Predictions of a model fitted to DFT for possibly hypothetical materials (not calculations):

ML-r2SCAN shifted to the HSE06 gap run on AcCaIO6 in P312 finished: refractive index at 589 nm = 1.83
ML-r2SCAN shifted to the HSE06 gap run on BF3 in P4/nmm finished: refractive index at 589 nm = 1.328